Machine-learning estimates for known or invented materials (not first-principles results)

Crystal, Symmetry, Functional, Shear modulus of elasticity [GPa]
SrB2S4, P21/c, ML-r2SCAN+rVV10, 30.5
NiCuSnSb, Pmma, ML-r2SCAN, 45.2
LaBi3O4, P63/mmc, ML-r2SCAN, 22.0
Hf2Ta4Nb2Al6Ga5, R3m, ML-r2SCAN, 100
Ca3Pt2Al, Fd-3m, ML-r2SCAN, 31.8
MgIn2, P4/nmm, ML-r2SCAN+rVV10, 13.1
LaZrNbN3, P21/m, ML-r2SCAN, 115
Pt6Nb3C8, P-31m, ML-LDA, 123
Fe6PdSb, P4/mmm, ML-r2SCAN, 51
Zn3WN4, I-43m, ML-r2SCAN, 67
NaHo2P3, P-3m1, ML-PBEsol, 31.5
AuGeTe3, C2/m, ML-r2SCAN+rVV10, 12.3